A fitted model's guesses.

We ran ML-r2SCAN+rVV10 on CaSnO<sub>3</sub>(0001) (R-3) with a V<sub>2</sub>GaC(0001) (P6<sub>3</sub>/mmc) overlayer (remark: this method failed a lab check) and found that its work of separation is 1.41 J/m². We ran ML-r2SCAN+rVV10 on cubic NdB6 (111) on a hexagonal BaNiO3 (10-10) substrate (remark: this method failed a lab check) and found that its work of separation is 1.34 J/m².